Machine-learning estimates for known or invented materials (not simulated directly).

With ML-r²SCAN+D4, we obtain for NaSmTe2 [R-3m] an E_form of -1.59 eV/atom.

With ML-r²SCAN, we obtain for ScTiAu₆ [Pmm2] an E_form of -0.53 eV/atom.